Surrogate-model predictions

Pm-3m NbO(100) on P21/m Pt6Si5(001) | ML-r2SCAN+rVV10 | work of separation (WoS) 3.83 J m⁻²
B2 VTc(111) with a tetragonal Cr5B3(112) overlayer | ML-r2SCAN+rVV10 | work of separation (WoS) 5.39 J m⁻²
rhombohedral RbLaS2(0001) with an orthorhombic YSi(001) overlayer | ML-r2SCAN+rVV10 (remark: this method failed a lab check: work of separation) | work of separation (WoS) 0.2 J m⁻²
cubic TmAu(110) with a hexagonal YB2(11-20) overlayer | ML-r2SCAN+rVV10 | work of separation (WoS) 2.44 J m⁻²
Pm-3n Nb3Sn(110) on Pm-3m VTc(110) | ML-r2SCAN+rVV10 | work of separation (WoS) 5.03 J m⁻²
cubic NaF(100) with a tetragonal Nb5Se4(100) overlayer | ML-r2SCAN+rVV10 (remark: this method failed a lab check: work of separation) | work of separation (WoS) 0.1 J m⁻²
rhombohedral Ga2O3(0001) with a cubic Ar(100) overlayer | ML-r2SCAN+rVV10 | work of separation (WoS) 0.2 J m⁻²
monoclinic HfTe3(001) with an orthorhombic FeAl3Si2(001) overlayer | ML-r2SCAN+rVV10 | work of separation (WoS) 0.96 J m⁻²
trigonal Ta2C(01-11) with a hexagonal Co(10-10) overlayer | ML-r2SCAN+rVV10 | work of separation (WoS) 4.02 J m⁻²
1:2 ordered perovskite Ba3MgNb2O9(0001) with a hexagonal WSe2(0001) overlayer | ML-r2SCAN+rVV10 | work of separation (WoS) 0.47 J m⁻²
α-Zn2SiO4(11-20) with a hexagonal VB2(10-11) overlayer | ML-r2SCAN+rVV10 (remark: this method failed a lab check: work of separation) | work of separation (WoS) 1.55 J m⁻²
monoclinic LaTaO4(100) with a cubic LaAlO3(110) overlayer | ML-r2SCAN+rVV10 | work of separation (WoS) 1.61 J m⁻²